Estimates for ideal, clean interfaces

Q: What does surrogate r²SCAN+rVV10 give for orthorhombic Cr$_{3}$C$_{2}$ (101)/hexagonal Sm (0001)?
A: The interface separation energy is 3.63 J/m2.

Task: estimate the surrogate r²SCAN+rVV10 result for hexagonal ScB$_{2}$ (10$\bar{1}$1)/tetragonal InGaSb$_{2}$ (100) [zincblende (110)] (remark: this method failed a lab check: work of separation).
Answer: interface separation energy 1.58 J/m2

Task: estimate the surrogate r²SCAN+rVV10 result for tetragonal AgInS$_{2}$ (110)/tetragonal ZnSnAs$_{2}$ (110).
Answer: interface separation energy 1.3 J/m2

Q: What does surrogate r²SCAN+rVV10 give for Sb(0001) on Ti2N(111) (anti-rutile structure) (remark: this method has passed no lab check, and failed one on pairs that react)?
A: The work of interfacial separation per unit area is 1.47 J/m2.

Q: What does surrogate r²SCAN+rVV10 give for cubic LaRu$_{2}$ (111)/tetragonal RuO$_{2}$ (101)?
A: The interface separation energy is 3.16 J/m2.

Q: What does surrogate r²SCAN+rVV10 give for Cmcm Gd3NbO7(010) on Pna21 MgGeN2(010)?
A: The interface separation energy is 1.2 J/m2.

Task: estimate the surrogate r²SCAN+rVV10 result for hexagonal LiO (10$\bar{1}$0)/cubic ZnSe (110).
Answer: interface separation energy 0.28 J/m2

Task: estimate the surrogate r²SCAN+rVV10 result for cubic Cs (110)/hexagonal CdS (10$\bar{1}$0) (remark: this method failed a lab check: work of separation).
Answer: interface separation energy 0.63 J/m2

Q: What does surrogate r²SCAN+rVV10 give for trigonal SnSe$_{2}$ (0001)/tetragonal CaMoO$_{4}$ (101)?
A: The interface separation energy is 0.32 J/m2.

Task: estimate the surrogate r²SCAN+rVV10 result for hexagonal YGa$_{2}$ (10$\bar{1}$1)/cubic Cu (100).
Answer: interface separation energy 2.53 J/m2

Q: What does surrogate r²SCAN+rVV10 give for cubic NiSi$_{2}$ (111)/monoclinic Nb$_{2}$Se$_{3}$ (10$\bar{1}$)?
A: The interface separation energy is 0.72 J/m2.

Task: estimate the surrogate r²SCAN+rVV10 result for tetragonal CuAl$_{2}$ (211)/orthorhombic FeAl$_{6}$ (001).
Answer: interface separation energy 2.51 J/m2

Task: estimate the surrogate r²SCAN+rVV10 result for monoclinic AlGa$_{3}$N$_{4}$ (010) [wurtzite (11-20)]/orthorhombic Zn$_{2}$PN$_{3}$ (100).
Answer: interface separation energy 3.81 J/m2

Task: estimate the surrogate r²SCAN+rVV10 result for hexagonal WC (10$\bar{1}$0)/orthorhombic PtGe (001).
Answer: interface separation energy 2.71 J/m2

Task: estimate the surrogate r²SCAN+rVV10 result for hexagonal ThNi$_{2}$ (10$\bar{1}$0)/tetragonal CdZnTe$_{2}$ (100) [zincblende (110)] (remark: this method failed a lab check: work of separation).
Answer: interface separation energy 1.78 J/m2

Q: What does surrogate r²SCAN+rVV10 give for orthorhombic TaB (010)/cubic BaTe (100) (remark: this method failed a lab check: work of separation)?
A: The interface separation energy is 1.48 J/m2.

Task: estimate the surrogate r²SCAN+rVV10 result for P-3m1 PdTe2(0001) on P6/mmm SrPd5(10-10).
Answer: interface separation energy 2.19 J/m2

Q: What does surrogate r²SCAN+rVV10 give for I4/mcm Nb5Si3(110) on P-62m TaN(10-10)?
A: The interface separation energy is 4.32 J/m2.

Task: estimate the surrogate r²SCAN+rVV10 result for monoclinic Co$_{2}$Al$_{9}$ (101)/hexagonal La (0001).
Answer: interface separation energy 2.79 J/m2

Task: estimate the surrogate r²SCAN+rVV10 result for cubic LiZn (100)/cubic Au (111).
Answer: interface separation energy 2.36 J/m2

Q: What does surrogate r²SCAN+rVV10 give for cubic AgI (110)/orthorhombic Ag$_{2}$GeO$_{3}$ (011)?
A: The interface separation energy is 0.92 J/m2.

Q: What does surrogate r²SCAN+rVV10 give for hexagonal Os (0001)/cubic YB$_{6}$ (111)?
A: The interface separation energy is 3.66 J/m2.

Q: What does surrogate r²SCAN+rVV10 give for R-3 BaSnF6(10-10) on Fm-3m MgS(100)?
A: The interface separation energy is 0.68 J/m2.

Task: estimate the surrogate r²SCAN+rVV10 result for cubic Ra (110)/tetragonal Ni$_{3}$P (100).
Answer: interface separation energy 2.09 J/m2

Task: estimate the surrogate r²SCAN+rVV10 result for orthorhombic CoB (001)/rhombohedral BaTiF$_{6}$ (01$\bar{1}$2) (remark: this method failed a lab check: work of separation).
Answer: interface separation energy 0.74 J/m2

Q: What does surrogate r²SCAN+rVV10 give for orthorhombic MoGe$_{2}$ (001)/orthorhombic Ni$_{2}$Ge (100)?
A: The interface separation energy is 2.87 J/m2.

Q: What does surrogate r²SCAN+rVV10 give for P63/mmc NiSb(10-11) on Ima2 Sr2In2O5(100) (remark: this method failed a lab check: work of separation)?
A: The interface separation energy is 1.99 J/m2.

Task: estimate the surrogate r²SCAN+rVV10 result for C2/m Ga2O3(100) on R-3m KNdS2(10-14).
Answer: interface separation energy 0.52 J/m2

Q: What does surrogate r²SCAN+rVV10 give for Tl (0001)/Sr-ended orthorhombic perovskite-structured SrZrO$_{3}$ (101) (remark: this method failed a lab check: a work of adhesion's change between two substrates)?
A: The work of interfacial separation per unit area is 0.62 J/m2.

Q: What does surrogate r²SCAN+rVV10 give for hexagonal AuSn (10$\bar{1}$1)/trigonal Ti$_{3}$O (0001)?
A: The interface separation energy is 3.24 J/m2.

Q: What does surrogate r²SCAN+rVV10 give for tetragonal NbAs (103)/orthorhombic LaRh (111)?
A: The interface separation energy is 2.15 J/m2.

Q: What does surrogate r²SCAN+rVV10 give for P63/mmc Ti3Al(10-10) on Pnma IrGe(011)?
A: The interface separation energy is 4 J/m2.